ML estimates for possibly hypothetical materials.

ML-r2SCAN gives ZrRb2Cl6 (P-3m1) a cohesive energy with spin-orbit coupling of 3.92 eV/atom.
ML-r2SCAN predicts that RuIr2Ga3 (Cmmm) has an interband ε2 (1.5 eV) of 12.3.